Estimates for ideal, clean interfaces

ML-estimated r2SCAN+rVV10 run on Fm-3m Au(110) on C2/m Ni3Sn4(20-1) finished: interfacial work of separation = 2.2 J/m^2
ML-estimated r2SCAN+rVV10 run on Pm-3m ScAl3(111) on Pm-3m LaPd3(100) finished: interfacial work of separation = 3.7 J/m^2
ML-estimated r2SCAN+rVV10 run on Fm-3m NdTe(100)/Pm-3m Ni3Si(100) interface finished: interfacial work of separation = 2.6 J/m^2
ML-estimated r2SCAN+rVV10 run on I4/m Nb5Se4(100) on P6/mmm NbAu2(10-11) finished: interfacial work of separation = 1.4 J/m^2
ML-estimated r2SCAN+rVV10 run on Pnnm CrB4(001)/P6_3mc PbI2(0001) interface (remark: this method failed a lab check: work of separation) finished: interfacial work of separation = 0.6 J/m^2
ML-estimated r2SCAN+rVV10 run on Pnma Sb2Se3(100) on Fm-3m K2Te(110) finished: interfacial work of separation = 0.3 J/m^2
ML-estimated r2SCAN+rVV10 run on P6/mmm LaZn5(0001)/I4/mmm Ca4As2O(001) interface (remark: this method failed a lab check: work of separation) finished: interfacial work of separation = 1.3 J/m^2
ML-estimated r2SCAN+rVV10 run on Zr(0001) on a LiYF4(112) (scheelite type) substrate (remark: this method failed a lab check: a work of adhesion's change between two substrates) finished: interfacial work of separation = 0.9 J/m^2
ML-estimated r2SCAN+rVV10 run on P6_3mc MoN(10-10)/P6_3/mmc Re(0001) interface finished: interfacial work of separation = 4.2 J/m^2